Estimates, from a fitted model

# ML-estimated highest phonon frequency [meV]; ML-estimated thermal conductivity [W/(m K)]; ML-estimated formation enthalpy [eV/atom]
Ce6MnCu2GeTe13 27 0.76 -1.23
Y0.97Ca0.03CrO3 [Pnma] 87 4.2 -3.21
AlNi2FeTe5 39 5.0 -0.31
Mg2As0.61N1.39O7 190 2.2 -1.58
CoH12C22S4N6 400 3.5 0.11
Sr2Mn3O8 82 3.7 -2.42
Mn2Te7C7S2 140 2.1 0.31
KV(GeO3)3 130 2.4 -2.07